Approximate values: calculated results with some random noise added.

Within the approximate DFT (r2SCAN) approximation, the segregation energy (from the interior of In0.5Al0.5As) for zinc incorporated on aluminum, gallium or indium sites at the interface between In0.5Al0.5As and the In0.5Ga0.5As(001) substrate (1.44×10¹⁴ per cm²) takes the value -0.15 eV.
Within the approximate hybrid DFT (HSE06) approximation, the binding energy (positive if they attract) (between neutral defects) for the complex formed by a Sn-on-Ge substitution and an O interstitial defect in zinc-blende Si0.5Ge0.5 (an ordered alloy) (remark: Sn_Ge–O_i(0) can rearrange into a lower defect; Sn_Ge(0) can rearrange into a lower defect) takes the value about -0.40 eV.
The approximate hybrid DFT (HSE06) functional places the transition level below conduction band (0/-1) for the complex formed by an Al-on-Si substitution and an Al-on-Si substitution in sinoite (Si2N2O) at about 5.5 eV.
When I4/mmm Ba2ZrO4(001) on Pnma LaYO3(100) is treated with approximate r²SCAN+rVV10 with HSE06 band edges, the conduction offset (film less substrate) is -1.03 eV.
If you need the binding energy (positive if they attract) (F_O(+1) + Ga_In(0) → F_O–Ga_In(+1)) for the complex formed by a F-on-O substitution and a Ga-on-In substitution in bixbyite In2O3 (Ia-3), approximate hybrid DFT (HSE06) gives about 0.06 eV.
Q: What is the approximate r²SCAN+rVV10 with HSE06 band edges electron barrier from the lower sheet into the upper for PtS2 on MoS2? A: about -0.2 eV.
For a system consisting of crystalline MoTiC2/a-HfO2, with 7 O/nm² at the interface (remark: a learned potential made the glass), the approximate DFT (r2SCAN) unrelaxed work of separation is about 2.59 J/m².
The partition energy (inside In0.5Ga0.5As less inside InP) obtained with approximate DFT (r2SCAN) for Bi incorporated on As or P sites at the In0.5Ga0.5As/InP(001) heterojunction interface (1.43×10¹⁴ per cm²) is -0.03 eV.
Approximate DFT (r2SCAN) puts the top of the highest hop in which the guest moves for Se migration by the vacancy mechanism in InP (F-43m, zinc-blende, on P's site, paired with a vacancy of P, charge 0) at 1.90 eV.
The approximate r²SCAN+rVV10 with HSE06 band edges number for the electron barrier from the lower sheet into the upper of 1L-ZrNI/1L-Mo0.75W0.25S2 is 0.16 eV.
